Machine-learning estimates, not calculations

Q: What does estimated r2SCAN+rVV10 give for orthorhombic indium phosphate (010) on orthorhombic barium metasilicate (001)?
A: The W$_{sep}$ is 0.8 J/m2.

Task: estimate the estimated r2SCAN+rVV10 result for P63/mmc Tm(0001) on Pnma SrCaGe(001) (remark: this method failed a lab check: work of separation).
Answer: W$_{sep}$ 1.48 J/m2

Q: What does estimated r2SCAN+rVV10 give for the dimolybdenum nitride (100) (anti-anatase structure)/ruthenium aluminide (110) interface (remark: this method has passed no lab check, and failed one on pairs that react)?
A: The W$_{sep}$ is 3.83 J/m2.

Q: What does estimated r2SCAN+rVV10 give for trigonal magnesium chloride (0001) on chalcopyrite silver aluminum telluride (103)?
A: The W$_{sep}$ is 0.15 J/m2.

Q: What does estimated r2SCAN+rVV10 give for tetragonal hafnium dihydride (101) on tetragonal titanium hydride (101)?
A: The W$_{sep}$ is 2.56 J/m2.

Task: estimate the estimated r2SCAN+rVV10 result for cubic PtSn$_2$ (111) on trigonal titanium ditelluride (0001).
Answer: W$_{sep}$ 0.54 J/m2

Task: estimate the estimated r2SCAN+rVV10 result for hexagonal tantalum disulfide (0001) on orthorhombic dicobalt silicide (001).
Answer: W$_{sep}$ 1.53 J/m2

Q: What does estimated r2SCAN+rVV10 give for D03 LaMg$_3$ (100) on cubic scandium antimonide (100)?
A: The W$_{sep}$ is 1.34 J/m2.

Task: estimate the estimated r2SCAN+rVV10 result for Fm-3m YN(100) on I-42m Zr3GeO8(001).
Answer: W$_{sep}$ 1.63 J/m2

Task: estimate the estimated r2SCAN+rVV10 result for tetragonal Na$_2$HgO$_2$ (001) on tetragonal copper gallium telluride (110).
Answer: W$_{sep}$ 0.23 J/m2

Q: What does estimated r2SCAN+rVV10 give for tetragonal yttrium disilicide (001) on tetragonal Rb$_2$HgO$_2$ (001) (remark: this method failed a lab check: work of separation)?
A: The W$_{sep}$ is 0.35 J/m2.

Task: estimate the estimated r2SCAN+rVV10 result for pyrochlore bismuth ruthenate (110) on cubic sodium bromide (110) (remark: this method failed a lab check: work of separation).
Answer: W$_{sep}$ 0.77 J/m2

Q: What does estimated r2SCAN+rVV10 give for orthorhombic YGe$_3$ (010) on monoclinic Bi$_2$In$_4$S$_9$ (100) (remark: this method failed a lab check: work of separation)?
A: The W$_{sep}$ is 1.44 J/m2.

Task: estimate the estimated r2SCAN+rVV10 result for cubic LaPb$_3$ (100) on CrB-type tantalum monoboride (010).
Answer: W$_{sep}$ 2.68 J/m2

Q: What does estimated r2SCAN+rVV10 give for I-42m Cu2CdGeTe4(001) on Fm-3m Cs2GeF6(110)?
A: The W$_{sep}$ is 0.19 J/m2.

Q: What does estimated r2SCAN+rVV10 give for cubic lead selenide (110) on orthorhombic Y$_3$TaO$_7$ (100)?
A: The W$_{sep}$ is 0.77 J/m2.

Q: What does estimated r2SCAN+rVV10 give for trigonal Ni$_2$In$_3$ (01$\bar{1}$1) on cubic Laves phase YNi$_2$ (111)?
A: The W$_{sep}$ is 2.92 J/m2.

Task: estimate the estimated r2SCAN+rVV10 result for the titanium disilicide (001) (C54 structure)/niobium (110) interface (remark: this method has passed no lab check, and failed one on pairs that react).
Answer: W$_{sep}$ 4.27 J/m2

Task: estimate the estimated r2SCAN+rVV10 result for orthorhombic zirconium digermanide (010) on cubic Ir$_3$Ge$_7$ (100).
Answer: W$_{sep}$ 2.68 J/m2

Task: estimate the estimated r2SCAN+rVV10 result for Pnnm FeSe2(101) on Pnma CuSbS2(001).
Answer: W$_{sep}$ 0.42 J/m2

Q: What does estimated r2SCAN+rVV10 give for monoclinic copper germanium selenide (010) on cubic gallium nitride (110)?
A: The W$_{sep}$ is 1.03 J/m2.

Q: What does estimated r2SCAN+rVV10 give for titanium disilicide (010) [Cmcm] on tetragonal Ta$_2$Se (001)?
A: The W$_{sep}$ is 1.16 J/m2.

Q: What does estimated r2SCAN+rVV10 give for the niobium nitride (110) (rock salt structure)/platinum (001) interface (remark: this method has passed no lab check, and failed one on pairs that react)?
A: The W$_{sep}$ is 4.03 J/m2.

Q: What does estimated r2SCAN+rVV10 give for cubic silicon (100) on tetragonal lead tetrafluoride (001)?
A: The W$_{sep}$ is 4.02 J/m2.